| Compound | Theory | Remark | Estimated Eg (Tauc) [eV] |
|---|---|---|---|
| amorphous Te77Se10Ge9Sb4 | ML-r2SCAN with HSE06's shift | a learned potential made the glass; this method failed a lab check | 0.59 |
| amorphous B40Mg30Mo20Si10 oxide | ML-r2SCAN with HSE06's shift | a learned potential made the glass; this method failed a lab check | 4.32 |
| amorphous HfO2-Al2O3-TiO2 (molar ratio 48.8:22:29.3) | ML-r2SCAN with HSE06's shift | a learned potential made the glass; this method failed a lab check | 4.31 |
| amorphous Nb2O5-La2O3 (molar ratio 55:45) | ML-r2SCAN with HSE06's shift | a learned potential made the glass; this method failed a lab check | 4.58 |
| amorphous Ag88Sr12 oxynitride with 52% N | ML-r2SCAN with HSE06's shift | a learned potential made the glass; this method failed a lab check | 1.65 |
| amorphous Ge50Mg39Ga7W4 oxide | ML-r2SCAN with HSE06's shift | a learned potential made the glass; this method failed a lab check | 4.30 |
| amorphous Zr74Nb26 oxide | ML-r2SCAN with HSE06's shift | a learned potential made the glass; this method failed a lab check | 4.41 |
| amorphous Se57Y32Te11 | ML-r2SCAN with HSE06's shift | a learned potential made the glass; this method failed a lab check | 1.89 |
| amorphous Hf64Zr22Ti10Al4 oxide | ML-r2SCAN with HSE06's shift | a learned potential made the glass; this method failed a lab check | 4.46 |
| amorphous Te43Ta42S15 | ML-r2SCAN with HSE06's shift | a learned potential made the glass; this method failed a lab check | 1.73 |
| amorphous S50As29Ge21 | ML-r2SCAN with HSE06's shift | a learned potential made the glass; this method failed a lab check | 1.73 |
| amorphous Ge26Sb18Se56 | ML-r2SCAN with HSE06's shift | a learned potential made the glass; this method failed a lab check | 1.16 |
| amorphous Ge38Sn25Se21Te16 | ML-r2SCAN with HSE06's shift | a learned potential made the glass; this method failed a lab check | 0.37 |
| amorphous Al2O3-HfO2-BaO (molar ratio 47.1:26.5:26.5) | ML-r2SCAN with HSE06's shift | a learned potential made the glass; this method failed a lab check | 5.76 |
| amorphous Te34Sb31Si19Ga16 | ML-r2SCAN with HSE06's shift | a learned potential made the glass; this method failed a lab check | 0.56 |
| amorphous HfO2-Ta2O5-GeO2 (molar ratio 85.2:9.3:5.5) | ML-r2SCAN with HSE06's shift | a learned potential made the glass; this method failed a lab check | 5.05 |
| amorphous Te59Sb28Ge13 | ML-r2SCAN with HSE06's shift | a learned potential made the glass; this method failed a lab check | 0.57 |
| amorphous ZrO2-TiO2-B2O3 (molar ratio 67.8:23:9.3) | ML-r2SCAN with HSE06's shift | a learned potential made the glass; this method failed a lab check | 4.40 |
| amorphous HfO2-ZnO-Al2O3-ZrO2 (molar ratio 53.6:24.6:11.7:10.1) | ML-r2SCAN with HSE06's shift | a learned potential made the glass; this method failed a lab check | 5.22 |
| amorphous Al2O3-B2O3-CaO (molar ratio 28.2:24.4:47.3) | ML-r2SCAN with HSE06's shift | a learned potential made the glass; this method failed a lab check | 6.20 |
| amorphous TiO2-HfO2-WO3-SiO2 (molar ratio 43:38:12:7) | ML-r2SCAN with HSE06's shift | a learned potential made the glass; this method failed a lab check | 4.11 |
| amorphous WO3-PbO-MgO (molar ratio 49:26:25) | ML-r2SCAN with HSE06's shift | a learned potential made the glass; this method failed a lab check | 4.08 |
| amorphous Sn16Se84 | ML-r2SCAN with HSE06's shift | a learned potential made the glass; this method failed a lab check | 1.31 |
| amorphous Ta44La31Te15Si10 oxide | ML-r2SCAN with HSE06's shift | a learned potential made the glass; this method failed a lab check | 4.50 |
| amorphous TeO2-TiO2 (32 mol% TiO2, balance TeO2) | ML-r2SCAN with HSE06's shift | a learned potential made the glass; this method failed a lab check | 3.56 |
| amorphous Si51Ge45In4 | ML-r2SCAN with HSE06's shift | a learned potential made the glass; this method failed a lab check | 0.91 |
| amorphous Si0.92Al0.08O1.13N0.56 | ML-r2SCAN with HSE06's shift | a learned potential made the glass; this method failed a lab check | 5.53 |
| amorphous Si66Y25In9 oxynitride with 50% N | ML-r2SCAN with HSE06's shift | a learned potential made the glass; this method failed a lab check | 4.19 |
| amorphous Si52Y32Pd16 oxynitride with 30% N | ML-r2SCAN with HSE06's shift | a learned potential made the glass; this method failed a lab check | 3.68 |
| amorphous SiO2-BaO-Al2O3 (molar ratio 74.6:21.8:3.6) | ML-r2SCAN with HSE06's shift | a learned potential made the glass; this method failed a lab check | 6.42 |
| amorphous Ge54S37Sb9 | ML-r2SCAN with HSE06's shift | a learned potential made the glass; this method failed a lab check | 0.54 |
| amorphous Se44S23Si20Ge13 | ML-r2SCAN with HSE06's shift | a learned potential made the glass; this method failed a lab check | 2.05 |